Estimates, from a fitted model

# ML-estimated room-temperature thermal conductivity [W m⁻¹ K⁻¹]; ML-estimated melting point T_m [K]; ML-estimated modulus of compression [GPa]; ML-estimated formation enthalpy [eV per atom]
NiRbCsF4: 1.45 1100 36.8 -2.70
Rb2Te5: 0.73 760 15.4 -0.56
Y2Ge2S2O5: 3.77 1600 102 -2.54
Ga1.9In0.1O3: 8.4 1900 181 -2.23
Mn3Si2O6: 3.07 1600 117 -2.55
TiAsPt: 3.13 1600 166 -0.81
Ca1.008Mg0.984Fe0.005Mn0.0023Sn0.0008C2O6 (space group R-3): 5.7 1300 98 -2.39
Cs9AlSb3P: 0.390 880 15.1 -0.57
Be3PrAs3: 5.6 1700 80 -0.67
FeYSb: 3.92 1800 81 -0.70
In4Ca5Sb6: 1.78 1200 40.9 -0.72
GaSb4Te7: 0.66 780 37.7 -0.19
In1.9Mo5.76Cd0.24Se6: 2.17 1300 39.2 -0.46
YAgSCl2: 0.90 1000 43.4 -1.83
GdMn5: 4.90 1400 84 -0.12
GaCs3S3: 0.63 1000 17.8 -1.37
Co3Hf3Sb4: 4.66 1800 131 -0.62
Zr3MnSb6: 7.3 1500 88 -0.64
ZrBa2SiO6: 4.40 2500 153 -3.53
Bi2Rb3F9: 0.75 920 29.2 -2.66
LaGeTe3: 0.66 1200 37.6 -0.97
CrTlTi3La6O18: 1.62 2000 150 -3.34
Mg12Fe4Ce: 8.1 1000 58 0.00
Mn0.9Fe0.1: 7.7 1400 114 -0.06